PbZrO₃/SrHfₓTi₁₋ₓO₃ (x = 0.75) on LaInO₃(001)
functional: an ML model of a dielectric-dependent hybrid+SOC
remark: this method failed a lab check
hole barrier from the first layer into the second: 1.0 eV

KNbO3/BiGaO3 on SrZrO3(001)
functional: an ML model of a dielectric-dependent hybrid+SOC
remark: this method failed a lab check
hole barrier from the first layer into the second: -0.4 eV

AgTaO₃/KTaO₃ on SrTiO₃(001)
functional: an ML model of a dielectric-dependent hybrid+SOC
remark: this method failed a lab check
hole barrier from the first layer into the second: 0.8 eV

β-Al₀.₅In₀.₂₅Ga₁.₂₅O₃/β-Al₁.₂₅In₀.₅Ga₀.₂₅O₃ on β-Al₀.₂₅Ga₁.₇₅O₃(010)
functional: an ML model of a dielectric-dependent hybrid+SOC
remark: this method failed a lab check
hole barrier from the first layer into the second: 0.2 eV

KTa0.5Nb0.5O3/CaSnO3 on SrSnO3(001)
functional: an ML model of a dielectric-dependent hybrid+SOC
remark: this method failed a lab check
hole barrier from the first layer into the second: 0.7 eV

β-AlₓIn₁₋ₓGaO₃ (x = 0.75)/β-Al₀.₇₅In₀.₅Ga₀.₇₅O₃ on β-Al₀.₂₅In₀.₂₅Ga₁.₅O₃(010)
functional: an ML model of a dielectric-dependent hybrid+SOC
remark: this method failed a lab check
hole barrier from the first layer into the second: 0.0 eV

PbGeO3/LaAlO3 on NdGaO3(001)
functional: an ML model of a dielectric-dependent hybrid+SOC
remark: this method failed a lab check
hole barrier from the first layer into the second: 0.8 eV

PbSnO₃/PbTiO₃ on PbSnO₃(001)
functional: an ML model of a dielectric-dependent hybrid+SOC
remark: this method failed a lab check
hole barrier from the first layer into the second: -0.5 eV

SrZrₓHf₁₋ₓO₃ (x = 0.25)/LaₓY₁₋ₓScO₃ (x = 0.5) on SrTiO₃(001)
functional: an ML model of a dielectric-dependent hybrid+SOC
remark: this method failed a lab check
hole barrier from the first layer into the second: -0.5 eV

PbZrₓSn₁₋ₓO₃ (x = 0.5)/Ca₀.₅Pb₀.₅Zr₀.₅Hf₀.₅O₃ on PbTiO₃(001)
functional: an ML model of a dielectric-dependent hybrid+SOC
remark: this method failed a lab check
hole barrier from the first layer into the second: -0.5 eV

β-Ga2O3/β-Al1.25Ga0.75O3 on β-Al1.25In0.5Ga0.25O3(−201)
functional: an ML model of a dielectric-dependent hybrid+SOC
remark: this method failed a lab check
hole barrier from the first layer into the second: 0.3 eV

β-Al0.25In0.25Ga1.5O3/β-Al0.75Ga1.25O3 on β-Al0.25Ga1.75O3(010)
functional: an ML model of a dielectric-dependent hybrid+SOC
remark: this method failed a lab check
hole barrier from the first layer into the second: 0.0 eV